Estimates, from a fitted model

# ML-estimated lattice contribution to the thermal conductivity [W m⁻¹ K⁻¹]; ML-estimated thermal conductivity κ [W m⁻¹ K⁻¹]
SrCd2Bi2 (No. 164) is 1.12 1.28
K2CuAs is 1.15 1.55
CoPdGe6 is 2.36 14.5
Ge0.12Sb2Te0.88Ru is 1.29 2.03
TaCoGe is 13.6 7.9
CeFe4Bi12 is 1.00 1.27
Yb3Mn2Ni12P14 is 4.33 5.7
Ca5Ga2Sb6 is 1.20 1.38
LuPbAu is 3.72 2.73
DyFe4Sb12 is 1.26 1.49
Cu3FeP7 is 5.2 3.87
CaPtSn is 2.11 21.0
NiSbIr is 4.60 15.9
ZnAg2GeS4 is 0.70 0.74
Ba2CaSb2 is 0.98 1.14
Sr0.96Ru3.6Ni0.4Sb11.94 is 1.66 1.78
SrCrSe2 is 1.68 1.59
Mg3MnSi2 is 3.81 2.74
GeSbTe3 is 0.75 0.69
ZrRh0.9Ir0.1Al is 4.70 9.6
RbCoAs is 3.22 3.90
Pr26Ga9Os8 is 1.46 0.87
Ce0.91Fe3.96Mn0.04Sb11.97 is 1.52 1.90
Ca6AgBi5Te14 is 0.66 0.66